All values below are estimates from a machine-learned model of what the named method would give, not calculations or measurements. Some random noise has been added.

System: Ni at a site normally held by Si immediately neighbouring a single Br atom replacing C in SiC (F-43m); functional: ML-predicted HSE06; pairing energy (isolated neutral defects minus neutral pair, positive if bound): 3.7 eV.
The value we adopt for the ML-predicted r2SCAN work of separation of the Rh(111)/monazite-type LaPO4(010) stack with a sheet density of 3.5e14 N atoms per cm² between the layers (remark: not checked against measurements) is 0.4 J/m².
The ML-predicted r2SCAN number for the segregation energy (energy change on moving the dopant from inside the semiconductor to its most stable interface site) of the CoSi (FeSi type)/Ge(001) interface with In at a site normally held by Ge (remark: an idealized interface) is -1.1 eV.
Applied to a pair of adjacent defects in SiGe (F-43m) comprising an extra Sc atom between lattice sites and a single Cu interstitial, ML-predicted HSE06 gives the binding energy (separated minus paired, all defects neutral) as 1.1 eV.
